Estimated by a model fitted to DFT

Pm-3n W(111) on P63/mmc Cr2AlC(0001) / ML-r²SCAN+rVV10 / ideal work of separation: 5.53 J/m^2
Co2MnSi(110)/YbPd(110) / ML-r²SCAN+rVV10 / ideal work of separation: 2.69 J/m^2